crystal & space group & method & shear modulus [GPa] \\
\hline
C$_{12}$H$_{22}$Ir$_2$ & P2$_1$/c & ML-r2SCAN+rVV10 & 6 \\